Estimates, from a fitted model

# ML-estimated band gap [electron-volts]; ML-estimated heat of formation [eV per atom]; ML-estimated thermal conductivity k [W/(cm K)]; ML-estimated Debye temperature Θ_D [K]
Nd<sub>6</sub>MgSn<sub>6</sub>O<sub>22</sub> is 4.56 -2.88 0.0295 489
Rb<sub>2</sub>Zr<sub>3</sub>O<sub>7</sub> is 4.95 -3.34 0.0290 445
Tl<sub>12</sub>Cu<sub>2</sub>Te<sub>4</sub>PbS<sub>21</sub> is 1.14 -0.24 0.0050 150
GaSnBiO4 is 2.50 -1.72 0.0215 330
rhombohedral Sb<sub>0.8</sub>Bi<sub>1.2</sub>O<sub>3</sub> (space group R-3m, no. 166) is 2.84 -1.33 0.0125 231
Rb<sub>2</sub>Se<sub>4</sub>Hg<sub>3</sub> is 1.95 -0.68 0.00376 130
AlP<sub>0.87</sub>As<sub>0.13</sub> is 2.30 -0.80 0.235 504
Ca<sub>3</sub>Yb<sub>4</sub>O<sub>9</sub> is 4.48 -3.57 0.0346 419